crystal	theory	remark	ΔVt [V]
amorphous SiO₂–HfO₂ dielectric stack whose La–Nb–O interlayer contains 10.9×10¹⁴ cations per square centimetre (50% La and 50% Nb)	ML-r²SCAN	a learned potential made the glass; this method failed a lab check; the HfO2 is largely crystalline	-0.374
amorphous SiO2/HfO2 with an oxide layer of 75% Sr and 25% Sm	ML-r²SCAN	a learned potential made the glass; this method failed a lab check; the HfO2 is largely crystalline	-1.026
a-SiO₂/a-HfO₂ (oxide layer: 50% Ac + 50% Ge)	ML-r²SCAN	a learned potential made the glass; this method failed a lab check; the HfO2 is largely crystalline	-0.412
a-SiO₂/a-HfO₂ (oxide layer: 75% Pm + 25% Po)	ML-r²SCAN	a learned potential made the glass; this method failed a lab check; the HfO2 is largely crystalline	-0.757
amorphous SiO2/HfO2 with an oxide layer of 50% Tc and 50% P	ML-r²SCAN	a learned potential made the glass; this method failed a lab check; the HfO2 is largely crystalline	-0.333
a-SiO₂/a-HfO₂ (oxide layer: 50% In + 50% U)	ML-r²SCAN	a learned potential made the glass; this method failed a lab check; the HfO2 is largely crystalline	-0.130
a-SiO₂/a-HfO₂ (oxide layer: 50% Po + 50% Ti)	ML-r²SCAN	a learned potential made the glass; this method failed a lab check; the HfO2 is largely crystalline	-0.741
amorphous SiO₂/HfO₂ with a dipole layer of Sc oxide (10.9×10¹⁴ cations/cm²)	ML-r²SCAN	a learned potential made the glass; this method failed a lab check; the HfO2 is largely crystalline	-0.118
a-SiO₂/a-HfO₂ (oxide layer: 75% Nb + 25% W)	ML-r²SCAN	a learned potential made the glass; this method failed a lab check; the HfO2 is largely crystalline	-0.226
amorphous SiO2/HfO2 with an oxide layer of 50% Lu and 50% P	ML-r²SCAN	a learned potential made the glass; this method failed a lab check; the HfO2 is largely crystalline	-0.267
a-SiO₂/a-HfO₂ (oxide layer: 75% W + 25% Sc)	ML-r²SCAN	a learned potential made the glass; this method failed a lab check; the HfO2 is largely crystalline	-0.156
a-SiO₂/a-HfO₂ (oxide layer: 50% Ta + 50% Zr)	ML-r²SCAN	a learned potential made the glass; this method failed a lab check; the HfO2 is largely crystalline	-0.115
a-SiO₂/a-HfO₂ (oxide layer: 75% Ge + 25% Sm)	ML-r²SCAN	a learned potential made the glass; this method failed a lab check; the HfO2 is largely crystalline	-0.169
a-SiO₂/PoO_x/a-HfO₂	ML-r²SCAN	a learned potential made the glass; this method failed a lab check; the HfO2 is largely crystalline	-0.844
a-SiO₂/a-HfO₂ (oxide layer: 75% Mg + 25% Bi)	ML-r²SCAN	a learned potential made the glass; this method failed a lab check; the HfO2 is largely crystalline	-0.520
a-SiO₂/a-HfO₂ (oxide layer: 50% Ag + 50% Ti)	ML-r²SCAN	a learned potential made the glass; this method failed a lab check; the HfO2 is largely crystalline	-0.639
a-SiO₂/a-HfO₂ (oxide layer: 50% Be + 50% Na)	ML-r²SCAN	a learned potential made the glass; this method failed a lab check; the HfO2 is largely crystalline	-0.869
amorphous SiO2/HfO2 with an oxide layer of 50% Sn and 50% Ti, at 10.9×10¹⁴ cations/cm²	ML-r²SCAN	a learned potential made the glass; this method failed a lab check; the HfO2 is largely crystalline	-0.115
a-SiO₂/a-HfO₂ (oxide layer: 75% V + 25% Ra)	ML-r²SCAN	a learned potential made the glass; this method failed a lab check; the HfO2 is largely crystalline	-0.601
a-SiO₂/a-HfO₂ (oxide layer: 50% In + 50% Dy)	ML-r²SCAN	a learned potential made the glass; this method failed a lab check; the HfO2 is largely crystalline	-0.248
a-SiO₂/a-HfO₂ (oxide layer: 75% Ce + 25% Y)	ML-r²SCAN	a learned potential made the glass; this method failed a lab check; the HfO2 is largely crystalline	-0.459
a-SiO₂/a-HfO₂ (oxide layer: 75% Po + 25% Nb)	ML-r²SCAN	a learned potential made the glass; this method failed a lab check; the HfO2 is largely crystalline	-0.855
a-SiO₂/a-HfO₂ (oxide layer: 75% Cs + 25% Sm)	ML-r²SCAN	a learned potential made the glass; this method failed a lab check; the HfO2 is largely crystalline	-1.802
a-SiO₂/a-HfO₂ (oxide layer: 75% Pm + 25% Pa)	ML-r²SCAN	a learned potential made the glass; this method failed a lab check; the HfO2 is largely crystalline	-0.377